MgGaBi (F-43m); ML-r2SCAN; average linear thermal expansivity at T = 300 K 19.5 10⁻⁶/K
Mg3SnN3 (R-3); ML-r2SCAN; E_form -0.54 eV per atom